Calculated results with some random noise added

Compound  Space group  System  Theory  Remark  Result
monoclinic ZrO2  P21/c  Ca on Zr's site next to Cl on O's site  approximate DFT-HSE06  the host may rearrange around Ca_Zr–Cl_O(+2); a lower state of Ca_Zr–Cl_O(+2) may be missing; the host may rearrange around Ca_Zr(0)  pair binding energy (Ca_Zr⁰ + Cl_O²⁺ ⇌ (Ca_Zr-Cl_O)²⁺, isolated defects minus complex) 0.64 eV
diamond cubic Si  Fd-3m  Al on Si's site next to interstitial Co  approximate DFT-HSE06  -  pair binding energy (Al_Si⁻ + Coᵢ⁺ ⇌ (Al_Si-Coᵢ)⁰, isolated defects minus complex) 0.24 eV
cubic diamond (carbon)  -  complex formed by a substitutional Al atom and a substitutional Al atom (AlC–AlC)  approximate DFT-HSE06  -  pair binding energy (Al_C⁻ + Al_C⁻ ⇌ (Al_C-Al_C)²⁻, isolated defects minus complex) -3.48 eV